A fitted model's guesses for real and hypothetical materials.

With ML-r2SCAN, we obtain for amorphous Si<sub>0.35</sub>Te<sub>0.23</sub>Se<sub>0.42</sub> (remark: a learned potential made the glass) a static dielectric constant of 7.12. With ML-r2SCAN, we obtain for amorphous silicon aluminum boron zirconium oxynitride (Al/(Si+Al+B+Zr) = 0.21, B/(Si+Al+B+Zr) = 0.1, Zr/(Si+Al+B+Zr) = 0.07, N/(N+O) = 0.45) (remark: a learned potential made the glass) a static dielectric constant of 7.6. Calculations on amorphous Sb29Ga12S52Te7 with ML-r2SCAN (remark: a learned potential made the glass) yield a static dielectric constant of 21.9. With ML-r2SCAN, we obtain for amorphous In<sub>0.6</sub>Ge<sub>0.23</sub>Ga<sub>0.17</sub>O<sub>1.615</sub> (remark: a learned potential made the glass) a static dielectric constant of 13.6. With ML-r2SCAN, we obtain for amorphous Si83In11La6 oxide (remark: a learned potential made the glass) a static dielectric constant of 5.57. With ML-r2SCAN, we obtain for amorphous Nb48Hf46Y6 oxide (remark: a learned potential made the glass) a static dielectric constant of 20.3. With ML-r2SCAN, we obtain for amorphous Si51Ca40Y9 oxynitride with 47% N (remark: a learned potential made the glass) a static dielectric constant of 11.8. Calculations on amorphous Ti52Hf48 oxide with ML-r2SCAN (remark: a learned potential made the glass) yield a static dielectric constant of 24.0. With ML-r2SCAN, we obtain for amorphous Sb<sub>0.46</sub>Te<sub>0.34</sub>Se<sub>0.2</sub> (remark: a learned potential made the glass) a static dielectric constant of 41.8. Calculations on amorphous Bi<sub>0.33</sub>Ti<sub>0.32</sub>Ta<sub>0.24</sub>La<sub>0.11</sub>O<sub>1.9</sub> with ML-r2SCAN (remark: a learned potential made the glass) yield a static dielectric constant of 26.8. Calculations on amorphous La<sub>0.76</sub>Ti<sub>0.24</sub>O<sub>1.62</sub> with ML-r2SCAN (remark: a learned potential made the glass) yield a static dielectric constant of 25.0. With ML-r2SCAN, we obtain for amorphous H35B37N22C6 at 2.007 g/cm³ (remark: a learned potential made the glass) a static dielectric constant of 6.11.